ML estimates for materials that may not exist (not calculations).

Calculations on a Cu2Fe2La(2 1 3) slab (I4/mmm, No. 139) with ML-DFT (r2SCAN) yield a surface energy of 1.37 J/m2. With ML-DFT (r2SCAN), we obtain for In2AgLa3Te8 (Pmc2_1, No. 26) a predicted band gap of 0.78 eV. With ML-r2SCAN+rVV10, we obtain for AgLiGaBS4 (P2221) a predicted band gap of 2.80 eV. With an ML model of the study of adsorption in HSE06 (starting from r2SCAN's structures), we obtain for the (0001) surface of Cu2NiSi (P-3m1) an adsorption energy of H by HSE06 of -0.05 eV. Calculations on GaY3O6 (Cmc2_1, No. 36) (at 300 K) with ML-DFT (r2SCAN) yield an isotopically pure lattice thermal conductivity of 5.7 W/(m K). Calculations on a-Ge8Si50S42 (at.%) with ML-r2SCAN+rVV10 (remark: a learned potential made the glass) yield a formation energy of -0.27 eV/atom. With ML-r2SCAN+rVV10, we obtain for Ba3ScP3 (P3m1) a hole mass of 1.45 m_e. With ML-r2SCAN with hybrid band edges, we obtain for amorphous Y0.6Ca0.4O1.3 on 4H-SiC (remark: a learned potential made the glass; this method failed a lab check) an electron barrier of -0.31 eV. With ML-r2SCAN with HSE06 band edges, we obtain for praseodymium incorporated on the sodium sublattice (PrNa) in Na2RbBO3 (Pmmn, No. 59) (in the growth that favours it most) (remark: further charges may be stable) a formation energy with Fermi level in mid gap of 1.22 eV. Calculations on the (100) surface of TlTi6O4N4 (P-1) with ML-DFT (r2SCAN) yield a work function of 3.39 eV. Calculations on a-Ge34Sb17Te29S20 (at.%) with ML-r2SCAN+rVV10 (remark: a learned potential made the glass) yield a density of 5.04 g/cm³. With ML-DFT (r2SCAN), we obtain for a-B2O3–SrO–P2O5 (55.6 mol% B2O3, 41.3 mol% SrO, 3.2 mol% P2O5) (remark: a learned potential made the glass) a static dielectric constant of 6.77. Calculations on Mg2Ni3P (P63/mmc) with ML-DFT-LDA yield a formation energy of -0.55 eV/atom. With ML-DFT (r2SCAN), we obtain for the (10-14) surface of La2Y8Ga4Ni9Ir (P63/mmc) a work function of 3.05 eV. Calculations on the (31-2) surface of Rb2Sr3Cl8 (C2/m) with ML-r2SCAN+rVV10 yield a surface energy of 0.24 J/m2. With ML-r2SCAN+rVV10, we obtain for benitoite-type BaTiSi3O9(0001)/rhombohedral RbTbS2(10-14) (remark: this method failed a lab check) a work of separation of 1.13 J/m². With ML-r2SCAN with HSE06's shift, we obtain for a-Hf0.52B0.28Si0.2O1.33N0.35 (remark: a learned potential made the glass; this method failed a lab check) a predicted Tauc gap of 4.45 eV. With an ML model of the study of adsorption in HSE06 (starting from r2SCAN's structures), we obtain for an InCa4N3(0001) slab (P6_3/mmc, No. 194) an adsorption energy of CO by HSE06 of -1.30 eV. With ML-DFT (r2SCAN), we obtain for Li3Nb3Te4O14 (C2/c) (remark: without LO-TO splitting) a highest zone-center phonon frequency of 842 cm-1. Calculations on a Nb9NaN6Se6(0001) slab (P-31m, No. 162) with an ML model of the study of adsorption in HSE06 (starting from r2SCAN's structures) yield an adsorption energy of CH3 by HSE06 of 1.09 eV. With ML-DFT (r2SCAN), we obtain for c-BN(001) covered by TaNi2 an interface energy of 3.99 J/m². With ML-DFT (r2SCAN), we obtain for Au7Al6 (R-3m, No. 166) a shear modulus of 35.4 GPa. Calculations on Ca2Zn3In (Cm) with ML-DFT (r2SCAN) yield a bulk modulus of 49.0 GPa. Calculations on the (111) surface of OsZn3Si2 (P-4m2) with ML-DFT (r2SCAN) yield a work function of 4.55 eV.